1. Li₂Y₂USe₆ in Pc: ML-r²SCAN+rVV10 effective hole mass 5.6 m0